Crystal; Symmetry; Case; Theory; Remark; Result
Ti3C2Cl2/1L-MoSSe (S side down) contact; -; -; ML-r2SCAN+rVV10 with HSE06 band edges; this method failed a lab check; Schottky barrier height for electrons 0.3 eV
Y2Ir5B2; R-3m; (0001) surface plane; ML-r2SCAN meta-GGA; -; work function φ 3.2 eV
TiAl (001) [P4/mmm]/DyCl3 (010) [Cmcm] interface, fit 2; -; -; ML-r2SCAN+rVV10 with HSE06 band edges; "this method failed a lab check; 4f levels left out"; Schottky barrier height for electrons 0.3 eV
non-crystalline (SrO)0.57(HfO2)0.43; -; -; ML-r2SCAN+rVV10; a learned potential made the glass; density 6.4 g/cc
YAlCl3; P-3; -; ML-r2SCAN meta-GGA; -; optical dielectric constant calculated with r2SCAN 4.6
V3Mn; P3_112; (10-10) surface plane; ML-GGA-PBEsol; -; work function φ 4.1 eV
HgRuI6; C2/m; -; ML-r2SCAN+rVV10; -; conduction-band effective mass 2.7 mₑ
double perovskite Sr2InNbO6; P2_1/c; dysprosium at the strontium position; ML-HSE06 hybrid DFT; "further charges may be stable; 4f levels left out"; (+1/0) CTL above the VBM 4.4 eV
SrF2; Fm-3m; fluorine vacancy; ML-HSE06 hybrid DFT; further charges may be stable; (+1/0) CTL above the VBM 7.5 eV
MgSrScN; P6_3/mmc; (20-23) surface plane; ML-r2SCAN meta-GGA; -; surface energy 0.7 J/m^2
LiInS2; I41/amd; -; ML-r2SCAN+rVV10, quasi-harmonic to first order; -; r²SCAN orientation-averaged coefficient of linear thermal expansion at 300 K 23 10⁻⁶/K
MgHf6N3; P2_1/m; -; ML-r2SCAN+rVV10; -; modulus of rigidity 80 GPa
non-crystalline Ge36As12Se52 (at.%); -; -; ML-r2SCAN+D3; a learned potential made the glass; predicted bandgap energy with band tails omitted 1.5 eV
Hg3ZnS4; P-43m; -; ML-r2SCAN+rVV10; -; bulk modulus K 67 GPa
non-crystalline (B2O3)0.38(HfO2)0.45(P2O5)0.109(La2O3)0.062; -; -; ML-r2SCAN with HSE06's shift; "a learned potential made the glass; this method failed a lab check"; predicted Tauc band gap 6.4 eV
non-crystalline Y21N79 (at.%); -; -; ML-r2SCAN meta-GGA; "a learned potential made the glass; the modulus is about 15% above a fully relaxed glass's"; tensile modulus 74 GPa
Ca2MnF5; C2/c; -; ML-r2SCAN+U and HSE06; -; static relative permittivity 8
AgGa2VO6; C2/c; neutral vanadium vacancy, vanadium chemical potential at its upper limit; ML-r2SCAN meta-GGA; -; formation energy E_f 12.0 eV
TiCrRhAl; F-43m; (100) surface plane; ML-RPBE; -; RPBE adsorption energy of OOH 2.2 eV
Zn5Pt4Sr4; I4/m; -; ML-r2SCAN meta-GGA; -; E_form -0.7 eV atom⁻¹
Rb3Pb2PaS6; C2/m; -; ML-r2SCAN meta-GGA; -; average lattice thermal conductivity κL at 300 K without isotope scattering (Boltzmann transport equation, r2SCAN) 1.2 W/mK
non-crystalline Si0.53Al0.27Ti0.2O0.71N0.77; -; -; ML-r2SCAN with HSE06's shift; "a learned potential made the glass; this method failed a lab check"; predicted Tauc band gap 3.5 eV
NiAs2O6; P-1; nickel vacancy (V_Ni) diffusion, ion charge: 2, path: the easiest; ML-r2SCAN on a learned potential's paths; -; diffusion barrier 1.8 eV
KHg(CN)2I; Cmcm; -; ML-r2SCAN+rVV10; without LO-TO splitting; highest-frequency Γ mode without LO–TO splitting 2349 cm^-1
Mg2Nb2O7; P-1; -; ML-r2SCAN meta-GGA; -; electronic dielectric constant 3.8
Li2Ta2OSeF8; P4/n; -; ML-r2SCANh; -; electronic dielectric constant 2.5
C12HNF10; Pbcn; -; ML-r2SCAN+rVV10; without LO-TO splitting; highest-frequency Γ mode without LO–TO splitting 2481 cm^-1
Cu2VO3; P-1; (010) surface; ML-r2SCAN+U; -; surface energy 0.6 J/m^2
KRhF4; P2_1/c; -; ML-r2SCAN meta-GGA; -; conduction-band effective mass 4 mₑ
PrOBr; P4/nmm; titanium at the praseodymium position; ML-r2SCAN+rVV10 with HSE06 band edges; "further charges may be stable; 4f levels left out"; (+1/0) CTL above the VBM 2.8 eV
La2O3; P2_1/c; (10-1) surface plane; ML-r2SCAN meta-GGA; -; surface energy 0.9 J/m^2
junction between InP0.0625As0.9375 and In0.5625Al0.4375As0.9375Sb0.0625, pseudomorphic on InP(001); -; -; ML-HSE06+SOC; this method failed a lab check; CBO (In0.5625Al0.4375As0.9375Sb0.0625 − InAs0.9375P0.0625) 0.6 eV